Values estimated by a neural network for known or invented materials (not calculations)

ML-r²SCAN run on BaNiGa2 [Cmcm] finished: permittivity at 633 nm (ε2) = 10.8
ML-r²SCAN run on monoclinic LiHf₄Re₄Au₃ [C2, monoclinic] finished: states at Fermi level = 0.476 per eV per atom
ML-r2SCAN+rVV10 run on orthorhombic Ge₄N₉ [Pca2₁, orthorhombic] finished: formation energy with spin-orbit coupling = 0.07 eV/atom
ML-r²SCAN run on rhombohedral Fe₂Co₄GaSn [R3̄m, rhombohedral] finished: density = 9.00 g/cm³
ML-HSE06 run on orthorhombic LaOH [Pnna, orthorhombic] finished: predicted least direct gap = 4.04 eV
ML-r²SCAN run on orthorhombic Mo₂WO [I222, orthorhombic] finished: volume = 13.6 Å³ per atom
ML-r²SCAN run on RuPd6Pt [C2/m] finished: magnetisation = 0.344 T
ML-r²SCAN run on rhombohedral NaSmSe₂ [R3̄m, rhombohedral] finished: hydrostatic bulk modulus = 41 GPa